Provenance: each value below was estimated by a machine-learned model emulating the named method, and none was calculated or measured. Some random noise has been added.

Evaluating the binding energy Eb (energy cost of separating the pair) for neutral defects for Si on Ge's site next to interstitial vanadium in diamond-cubic Ge (Fd-3m) with surrogate hybrid DFT (HSE06) gives 0.4 eV.
If surrogate hybrid DFT (HSE06) is used for the Li-vacancy pair (Li_Si–V_Si) in zinc-blende Si0.5Ge0.5 (ordered alloy phase), the resulting binding energy (positive if they attract) (between neutral defects) is about 1.58 eV.
For a calcium–selenium defect pair (Ca_Si–Se_Ge) in zinc-blende SiGe (ordered alloy), we find the surrogate hybrid DFT (HSE06) binding energy of the complex for neutral defects (energy cost of separating the pair) to be 2.8 eV.
With exchange and correlation described by surrogate hybrid DFT (HSE06), the total vacancy-dopant binding energy for a complex of one vacancy and two C and two Sn on adjoining lattice sites in diamond cubic Si (Fd-3m, No. 227) (remark: all defects neutral) is 2.9 eV.
